Machine-learning estimates, not calculations

When tetragonal V3B2(201) grown on cubic ScPd3(100) is calculated with ML-predicted r2SCAN+rVV10, the interfacial work of separation is 3.9 J/m^2.
We ran ML-predicted r2SCAN+rVV10 on cubic Ca(110) grown on tetragonal Ta2B(101) and found that its interfacial work of separation is 2.2 J/m^2.
When P63/mmc Ho(10-11) on P4/nmm BaHI(001) is calculated with ML-predicted r2SCAN+rVV10 (remark: this method failed a lab check: work of separation), the interfacial work of separation is 0.5 J/m^2.
We ran ML-predicted r2SCAN+rVV10 on TiSi2(001) [Fddd] grown on rutile IrO2(110) and found that its interfacial work of separation is 3.7 J/m^2.